Compound; Space group; Case; Method; Remark; Result
Zn4Co4Rh4SnSb3; P4mm; -; ML-r2SCAN; -; shear modulus 61 GPa
InYN2; Pna2_1, No. 33; nitrogen vacancy (VN); ML-r²SCAN with HSE06 band edges; further charges may be stable; transition level above valence band (+1/0) 2.19 eV
Y12C6Bi; Im-3, No. 204; -; ML-r2SCAN; -; plasma frequency 1.41 eV
a-Hf0.48Sc0.42Lu0.1O1.099N0.427; -; -; ML-r²SCAN+rVV10; a learned potential made the glass; formation energy -3.18 eV/atom
a-(WO3)0.769(Al2O3)0.183(HfO2)0.047; -; -; ML-r²SCAN+rVV10; a learned potential made the glass; Young's modulus 45.5 GPa
ThIr5(0001)/LaSF(001) interface; -; -; ML-r²SCAN+rVV10 with HSE06 band edges; this method failed a lab check; electron barrier -0.05 eV
BaRh2SiAs; Cmcm; -; ML-r2SCAN; -; bulk modulus 89 GPa
Zn3Co4N5(101) slab; I-4m2, No. 119; -; ML-RPBE; -; adsorption energy of C by RPBE 2.92 eV
Sn2GeO4(010) slab; P-1, No. 2; -; ML-r²SCAN+rVV10; -; ionization potential 5.27 eV
Al4AsTe3; Cmmm; -; ML-r2SCAN; -; resistivity at 300 K 29.4 μΩ cm
Ba3HfP3(10-2) slab; P2_1/c, No. 14; -; ML-r²SCAN+rVV10; -; surface energy 0.64 J/m²
LiYBi2(103) slab; P4/nmm, No. 129; -; an ML model of the study of adsorption in HSE06 (starting from r²SCAN's structures); -; adsorption energy of CO by HSE06 -0.61 eV